Values estimated by a neural network for known or invented materials (not simulated directly)

Ni3Zn in R-3c, No. 167
functional: ML-r2SCAN meta-GGA
average sound speed v_avg: 3.32 km/s

Yb2Ni5Ir2Ru in P6_3mc, No. 186
functional: ML-r2SCAN meta-GGA
average sound speed v_avg: 2.60 km/s

LaHgGa in P-6m2, No. 187
functional: ML-r2SCAN meta-GGA
average sound speed v_avg: 2.30 km/s

CeGaO4Br in Pc, No. 7
functional: ML-r²SCAN+U
average sound speed v_avg: 2.88 km/s

Ti2ZnN in Cmcm, No. 63
functional: ML-r2SCAN meta-GGA
average sound speed v_avg: 4.80 km/s

Mg4RuPd in P4/mmm, No. 123
functional: ML-r2SCAN meta-GGA
average sound speed v_avg: 3.42 km/s

ZrOsO4 in P-1, No. 2
functional: ML-r2SCAN meta-GGA
average sound speed v_avg: 3.73 km/s

Y5Rh2O12 in Pmn2_1, No. 31
functional: ML-r²SCAN+U
average sound speed v_avg: 3.91 km/s

C8H10Hg2N4O10S in P-1, No. 2
functional: ML-r²SCAN+rVV10
average sound speed v_avg: 1.78 km/s

La4IrTe2S in P2/m, No. 10
functional: ML-r²SCAN+rVV10
average sound speed v_avg: 2.28 km/s

NiCu6Sn in Pmma
functional: ML-r2SCAN meta-GGA
average sound speed v_avg: 2.58 km/s

Mg2Ga3Co5Ni5 in C2/m, No. 12
functional: ML-r2SCAN meta-GGA
average sound speed v_avg: 3.31 km/s

TiZnCdInS5 in Aea2
functional: ML-r2SCAN meta-GGA
average sound speed v_avg: 2.64 km/s

Sc2Ir2Se3S3 in P2_1/m, No. 11
functional: ML-r2SCAN meta-GGA
average sound speed v_avg: 2.55 km/s

Dy3Y9Mg2Si10 in Cmmm, No. 65
functional: ML-r2SCAN meta-GGA
average sound speed v_avg: 3.73 km/s

Sc4Pt2Zn5 in P2/m, No. 10
functional: ML-r2SCAN meta-GGA
average sound speed v_avg: 2.25 km/s

WMo3Te4Se4 in P3m1, No. 156
functional: ML-r²SCAN+rVV10
average sound speed v_avg: 2.28 km/s

Ta3Co2Hg2 in I4/mmm, No. 139
functional: ML-r2SCAN meta-GGA
average sound speed v_avg: 1.82 km/s

YCa2Ni9 in Pmmm, No. 47
functional: ML-r2SCAN meta-GGA
average sound speed v_avg: 3.33 km/s

Rh2SnSb in P-6m2, No. 187
functional: ML-r2SCAN meta-GGA
average sound speed v_avg: 2.71 km/s

Tl2Ge2O7 in P-1
functional: ML-r2SCAN meta-GGA
average sound speed v_avg: 2.43 km/s

Mn4Pd3Pt in I4/mmm
functional: ML-r2SCAN meta-GGA
average sound speed v_avg: 3.02 km/s

Y2RhAg in P4/mmm, No. 123
functional: ML-r2SCAN meta-GGA
average sound speed v_avg: 2.17 km/s

NiCu4Zn in Cmmm, No. 65
functional: ML-r2SCAN meta-GGA
average sound speed v_avg: 2.85 km/s

ZrTa4Ti2Al12Mo2 in I4/mmm, No. 139
functional: ML-r2SCAN meta-GGA
average sound speed v_avg: 4.12 km/s

Sr3InMn2Ti2O12 in R-3m, No. 166
functional: ML-r²SCAN+U
average sound speed v_avg: 4.91 km/s

Ba4Pr8In3Ge9 in Pmm2, No. 25
functional: ML-r2SCAN meta-GGA
average sound speed v_avg: 2.51 km/s

VFeRuSn in F-43m
functional: ML-r2SCAN meta-GGA
average sound speed v_avg: 3.10 km/s

Sc2CrTeO8 in Cmmm, No. 65
functional: ML-r2SCAN meta-GGA
average sound speed v_avg: 4.95 km/s

stannic fluoride in P2_1/c, No. 14
functional: ML-r²SCAN+rVV10
average sound speed v_avg: 2.63 km/s

CaRhPt3 in I4mm
functional: ML-r2SCAN meta-GGA
average sound speed v_avg: 2.51 km/s

Sr2Pd2Ga in P-3m1, No. 164
functional: ML-r2SCAN meta-GGA
average sound speed v_avg: 1.84 km/s